Compound, Symmetry, Theory, Lowest plasmon energy [eV]
CdVB₄, P6/mmm, ML-DFT-r2SCAN, 18.6
La₃Zn₄Au₄, Immm, ML-DFT-r2SCAN, 11.6
Y₅Au₄Ga, P4/mmm, ML-DFT-r2SCAN, 12.2
Hf₆InAl, Pm3̄, ML-DFT-r2SCAN, 16.6